Estimated by a model fitted to DFT

monoclinic HfO2, Re_Hf-Li_i complex / ML-estimated HSE06 / neutral-state association energy 1.15 eV